| crystal | method | remark | valence offset (film less substrate) [eV] |
|---|---|---|---|
| tetragonal ZrSiO4(110)/rhombohedral MoS2(0001) heterostructure | ML-r2SCAN+rVV10 with HSE06 band edges | - | -3.77 |
| hexagonal BN(0001)/trigonal Ag2BaS2(10-11) heterostructure, lattice match 2 | ML-r2SCAN+rVV10 with HSE06 band edges | - | -2.06 |
| cubic ThO2(110)/orthorhombic PdF4(100) heterostructure | ML-r2SCAN+rVV10 with HSE06 band edges | - | 1.10 |
| P-4m2 InGaSb2(100) [zincblende (110)] on F-43m NbFeSb(110) | ML-r2SCAN+rVV10 with HSE06 band edges | - | 0.16 |
| orthorhombic SiS2(100)/cubic CdS(100) heterostructure | ML-r2SCAN+rVV10 with HSE06 band edges | - | -1.19 |
| Fm-3m ZrO2(111) on P2/c YTaO4(001) | ML-r2SCAN+rVV10 with HSE06 band edges | - | 0.53 |
| tetragonal PtS(100)/hexagonal BaAl2O4(10-10) heterostructure, lattice match 2 | ML-r2SCAN+rVV10 with HSE06 band edges | - | 2.44 |
| Cmc21 Mg2PN3(100) on Pnma GdScO3(100) | ML-r2SCAN+rVV10 with HSE06 band edges | 4f levels left out | 1.93 |
| cubic Rb2S(110)/rhombohedral Al2O3(01-12) heterostructure | ML-r2SCAN+rVV10 with HSE06 band edges | - | 2.32 |
| cubic KMgF3(100)/rhombohedral RbYS2(11-20) heterostructure | ML-r2SCAN+rVV10 with HSE06 band edges | - | -4.51 |
| tetragonal Ba2PbO4(001)/GaSe(0001) (P-6m2) heterostructure | ML-r2SCAN+rVV10 with HSE06 band edges | - | 0.14 |
| cubic RbI(100)/tetragonal Ca4As2O(001) heterostructure | ML-r2SCAN+rVV10 with HSE06 band edges | - | -2.48 |
| orthorhombic Sb2Se3(100)/cubic Bi4Ge3O12(110) heterostructure | ML-r2SCAN+rVV10 with HSE06 band edges | - | 1.90 |
| tetragonal FeF2(110)/orthorhombic Cu2ZnSiS4(010) heterostructure | ML-r2SCAN+rVV10 with HSE06 band edges | - | -0.14 |
| tetragonal Ba2ZnN2(001)/tetragonal CaCrO4(101) heterostructure | ML-r2SCAN+rVV10 with HSE06 band edges | - | 3.21 |
| rhombohedral AgScO2(0001)/orthorhombic CsO(010) heterostructure, lattice match 3 | ML-r2SCAN+rVV10 with HSE06 band edges | - | -0.76 |
| Fm-3m ZrO2(110) on Fd-3m MgAl2O4(110) | ML-r2SCAN+rVV10 with HSE06 band edges | - | 0.56 |
| tetragonal Ag2BaGeS4(001)/tetragonal BaTe2(112) heterostructure | ML-r2SCAN+rVV10 with HSE06 band edges | - | -0.67 |
| rhombohedral BaSnF6(10-10)/cubic BaS(100) heterostructure, lattice match 2 | ML-r2SCAN+rVV10 with HSE06 band edges | - | -5.56 |
| Fd-3m ZnRh2O4(100) on P-4m2 InGaAs2(100) [zincblende (110)] | ML-r2SCAN+rVV10 with HSE06 band edges | - | -0.95 |
| cubic Cu2O(111)/cubic ZrOS(110) heterostructure | ML-r2SCAN+rVV10 with HSE06 band edges | - | 1.25 |
| tetragonal Cu2ZnGeTe4(001)/rhombohedral MgTiO3(01-12) heterostructure, lattice match 2 | ML-r2SCAN+rVV10 with HSE06 band edges | - | 3.36 |
| GaSe(0001) (P63/mmc)/monoclinic ZrSe3(101) heterostructure | ML-r2SCAN+rVV10 with HSE06 band edges | - | 0.01 |
| rhombohedral Al4C3(0001)/hexagonal CdS(10-10) heterostructure | ML-r2SCAN+rVV10 with HSE06 band edges | - | 1.01 |